Compound	Symmetry	Method	mh* [mₑ]
CdInSnCl5	C2/c, monoclinic	ML-r2SCAN+rVV10	1.9
Na2H4Se2O7	P-1, triclinic	ML-r²SCAN	8
LiCoPaO4	Imma, orthorhombic	ML-r2SCAN+U	4
Ba4VS3F8	Pnma, orthorhombic	ML-r²SCAN	9
CdGa2S4	I-4	ML-r²SCAN	1.4
Cu3Ni2NbO6	C2/m	ML-r2SCAN+U	4
Sr2FeCrO8	P-1, triclinic	ML-r²SCAN	8
CsPbAsCl6	P-3m1, trigonal	ML-r2SCAN+rVV10	8